(021) monoclinic Ni₃S₄O₁₀Cl₂ surface in C2/m, from the bulk band edges; ML-HSE06; ionization energy: 8.0 eV
a-B₁₉.₇Si₁₁.₆Al₁₁.₆O₃₁.₄N₂₅.₇; ML-r2SCAN with HSE06's shift (remark: a learned potential made the glass; this method failed a lab check); estimated Tauc gap: 5.1 eV
trigonal Mg₂SnCl₆ in P-31m; ML-HSE06; estimated band gap: 4.3 eV
amorphous Fe79B10Ta8Si3; ML-r2SCAN (remark: a learned potential made the glass; the modulus is about 15% above a fully relaxed glass's); Young's modulus: 156 GPa
orthorhombic ordered KBaSb₂Te₄.₅S₁.₅ in Cmce, for T = 300 K; ML-r2SCAN; isotopically pure lattice thermal conductivity: 0.3 W/(m K)
tetragonal Na₂CdCoO₄ in I-4; ML-r2SCAN+U, with HSE06's ε∞; static permittivity: 8
triclinic CoV₂O₆ in P-1; ML-r2SCAN+U and HSE06; static permittivity: 15
Ge channel with an a-La₀.₆Be₀.₄O₁.₃ dielectric; ML-r2SCAN with hybrid band edges (remark: a learned potential made the glass; this method failed a lab check); electron barrier: 3.0 eV
amorphous copper-silicon-antimony-selenium (9 at.% Cu, 13 at.% Si, 4 at.% Sb and 74 at.% Se); an ML model of a learned potential; density: 3.9 g/cm³
Sc2FeSi4Au4 in P-1, (02-3) surface; ML-r2SCAN; work function: 4.5 eV
Ca2AcSc4CoSi7 in P4mm, (100) surface; ML-r2SCAN; work function: 3.4 eV
rhombohedral BaBiIn₂ in R3m; ML-r2SCAN; plasma frequency: 2.8 eV